crystal, symmetry, case, method, remark, result
film of Cu₂ZnSiTe₄(001) [I4̄2m] on CaGeN₂(100) [I4̄2d], -, -, ML-r2SCAN+rVV10, this method failed a lab check, work per unit area to separate the interface into two free surfaces 1.2 J/m²
PbZrO4, R32, -, ML-r²SCAN, -, conduction-band effective mass 0.5 mₑ
Ti(0001) on LiF(001), -, -, ML-r2SCAN+rVV10 with HSE06 band edges, -, barrier height ΦBn 4.6 eV
amorphous Zr46Hf44Ba10 oxynitride with 32% N, -, -, ML-r2SCAN with HSE06's shift, a learned potential made the glass; this method failed a lab check, estimated optical gap E_opt from Tauc extrapolation 3.4 eV
BaYCuS3, Cmcm, interstitial H, "an ML model of the study of a defect (r2SCAN, against HSE06's band edges)", further charges may be stable, "defect formation energy for a midgap Fermi level, minimized over the allowed atomic chemical potentials 1.6 eV"
amorphous La₂₀.₁Si₁₆.₈Al₄.₁O₃₇.₂N₂₁.₈, -, -, an ML model of a learned potential, -, density ρ 4.9 g/cc
film of SrZrO₃(100) [Pm3̄m] on MgPdF₆(0001) [R3̄], -, -, ML-r2SCAN+rVV10, this method failed a lab check, work per unit area to separate the interface into two free surfaces 1.6 J/m²
Ti₃Sr₄Ba₂O₂, "I4/mmm, No. 139", -, ML-r2SCAN+rVV10, -, plasma frequency ωp 1.6 eV
La₅SrF₁₇, "Cm, No. 8", -, ML-r²SCAN, -, valence-band hole effective mass 7 mₑ
SbTeSe3, P21/m, -, ML-r2SCAN+rVV10, -, estimated bandgap 0.0 eV
WSiO₅, "Cc, No. 9", point defect Oᵢ, ML-DD-RSH-CAM, further charges may be stable, donor level (+1/0) above Ev 3.0 eV
K(110) on Nb2O5(111) (B-type pentoxide structure), -, -, ML-r2SCAN+rVV10 with HSE06 band edges, -, barrier height ΦBn 0.2 eV
Cs3Rh2I9, P-3m1, (0001) surface, ML-r²SCAN, -, surface energy per unit area 0.1 J/m²
V₁₂BiZn₃O₃₂, "Cm, No. 8", -, ML-r2SCAN+U, -, estimated bandgap 0.5 eV
amorphous Nb₂₉Ca₃.₅Y₂.₈O₃₃.₆N₃₁, -, -, ML-r²SCAN, a learned potential made the glass, static relative permittivity 29
amorphous (B₀.₅₅Y₀.₂₂Al₀.₂₃)₂O₃, -, -, ML-r2SCAN with HSE06's shift, a learned potential made the glass; this method failed a lab check, estimated optical gap E_opt from Tauc extrapolation 6.7 eV
Ge/Cd₀.₃₁₂₅Mg₀.₆₈₇₅S₀.₈₇₅Te₀.₁₂₅ heterojunction on InP(001), -, -, ML-HSE06+SOC, this method failed a lab check, valence band step from Cd₀.₃₁₂₅Mg₀.₆₈₇₅S₀.₈₇₅Te₀.₁₂₅ to Ge 2.0 eV
Si₂Ge₂Te₃As₃Os₇, "P1, No. 1", -, ML-r²SCAN, -, total (electronic + ionic) dielectric constant 29
Ga₂PtSc₃, "P4/mmm, No. 123", (111) slab, ML-r²SCAN, -, surface energy per unit area 1.4 J/m²
AlPr₂LaN₄, "Cm, No. 8", -, ML-r2SCAN+rVV10, -, conduction-band effective mass 0.7 mₑ
Immm V3B4(001) on P63/mmc InSe(0001), -, -, ML-r2SCAN+rVV10, this method failed a lab check, work per unit area to separate the interface into two free surfaces 1.9 J/m²
amorphous Ba-B-Si-O (cation ratio Ba:B:Si = 39:36:25), -, -, ML-r²SCAN, a learned potential made the glass, static relative permittivity 9
KTa0.5Sb0.5O3/KTaO3 on SrTiO3(001), -, -, an ML model of a dielectric-dependent hybrid+SOC, this method failed a lab check, conduction band step from KTa₀.₅Sb₀.₅O₃ to KTaO₃ -1.3 eV
TaNaN₂, "P6̄2m, No. 189", -, ML-r²SCAN, -, valence-band hole effective mass 0.8 mₑ